We used a machine-learned model to estimate what the named method would give for every value below; these are not calculations or measurements. Some random noise has been added.

The impurity-modified work of separation that ML-predicted r2SCAN+rVV10 assigns to the Cr(110)/HfO2(-111) (baddeleyite structure) junction incorporating 1/3 ML of F (remark: this method failed a lab check: a work of adhesion's change between two substrates) is 1.38 J/m².
Estimated dopant segregation energy (best interface site relative to the semiconductor interior, negative if the interface is preferred) for an interstitial Sc atom at the Y2Au (relaxed from COD 2018284)/Si(001) interface (remark: an idealized interface) (ML-predicted r2SCAN): about -1.23 eV.
Density functional theory with ML-predicted HSE06 puts the pair binding energy (neutral charge states, negative if unbound) for the nearest-neighbour pair of substitutional Sn on the Te site and a single Li adatom in monolayer MoTe2 at 1.6 eV.
Estimated pair binding energy for one C atom in place of a host Sc atom directly beside an interstitial O atom in bixbyite Sc2O3 (remark: all defects neutral) (ML-predicted HSE06): about 4.5 eV.
For the first-neighbour pair formed by substitutional Au on the Si site and Ag at an interstitial site in Si, the ML-predicted HSE06 binding energy (separated minus paired, all defects neutral) is about 1.5 eV.
The ML-predicted r2SCAN+rVV10 data give the relaxed work of separation (impurity left on the energetically preferred surface) for the Pd(111)/baddeleyite-type ZrO2(111) boundary decorated with 6.1 N atoms per square nanometre (remark: this method failed a lab check: a work of adhesion's change between two substrates) as 0.53 J/m².
Turning to Pt(001)/IrO2(100) (rutile structure) with a sheet density of 1.2e15 O atoms per cm² between film and substrate (remark: this method has passed no lab check, and failed one on pairs that react), the ML-predicted r2SCAN+rVV10 film-substrate work of separation (including relaxation, with the impurity remaining on the surface where it is more stable) amounts to 2.4 J/m².
With the ML-predicted HSE06 functional, the incremental interstitial binding energy for the complex formed when one W atom in an interstitial position joins a cluster of four Se substituted next to a vacancy in silicon (remark: all defects neutral) works out to 0.0 eV.
In the ML-predicted r2SCAN description of substitutional Sn at the buried interface of Mo3Si (A15)-covered SiGe(110) (remark: an idealized interface), the interface segregation energy (referenced to the dopant inside the semiconductor, negative if the best interface site attracts it) is -0.2 eV.
ML-predicted HSE06 defect-pair binding energy (all species neutral, positive for attraction) for BeO (P63mc) containing the O vacancy and Cd at a site normally held by Be as nearest neighbours: about 2.04 eV.
When Ge containing an interstitial Pd atom attached to a vacant site bordered by four Bi in substitutional positions is treated with ML-predicted HSE06, the attachment energy (one extra neutral interstitial joining a neutral cluster, positive if bound) is 0.9 eV.
Using ML-predicted HSE06, we find that the interstitial-to-cluster binding energy for Si (Fd-3m) containing the Mo_i defect attached to the Bi4V complex (remark: all defects neutral) is about 0.7 eV.
With exchange and correlation described by ML-predicted HSE06, the pair binding energy for interstitial H directly beside Fe occupying one In site in InGaZnO4 (remark: all defects neutral) is 0.88 eV.
Our ML-predicted HSE06 estimate of the neutral-pair binding energy (positive when the pair is more stable than its separate neutral parts) for W at a site normally held by Sn paired with an interstitial Nb atom at nearest-neighbour distance in SnO2 (P42/mnm) is 0.4 eV.
Modelling a single Cr atom replacing Ge directly beside a single N interstitial in Ge with ML-predicted HSE06, one finds that the pair binding energy (energy of the isolated neutral defects minus that of the neutral pair) is about 2.53 eV.
